Learned estimates of DFT results for known or invented materials.

Compound & Space group & System & Functional & Remark & Result \\
\hline
Pnma TlAgTe(001) on P-4m2 CdZnTe2(112) [zincblende (110)] & - & - & ML-r2SCAN+rVV10 & this method failed a lab check & interfacial work of separation 0.44 J/m^2 \\
Fe2Zn & P63/mmc & (10-10) slab & ML-r2SCAN meta-GGA & - & vacuum work function 4.39 eV \\